formula	space group	theory	700–1350 nm absorption cross section per volume of a sphere in water in the small-particle limit [μm²/μm³]
PtNiSn6	C2/m	ML-r2SCAN	3.1
Nb3Po2	P4/m	ML-r2SCAN	4.6
Mn2AsP2	C2/m	ML-r2SCAN	4.1
titanium vanadium sulfide TiV2S6	I41md	ML-r²SCAN+rVV10	4.7
CrGaAg5P2Pd5	P-1	ML-r2SCAN	5.2
Rh2Ir5Ga intermetallic	Pbam	ML-r2SCAN	2.1
ordered Zr0.2Ti0.8Mn	P4/mmm	ML-r2SCAN	6.6
Ni5Pd3 intermetallic	P4/mmm	ML-r2SCAN	3.0
ordered Nb0.75Ta0.25Mo	Pmmm	ML-r2SCAN	3.8
Mg4Nb2Fe3 intermetallic	Pmm2	ML-r2SCAN	4.3
Ca2MgIr2In3 intermetallic	Cm	ML-r2SCAN	6.0
Nb2Se2S	P21/m	ML-r2SCAN	6.1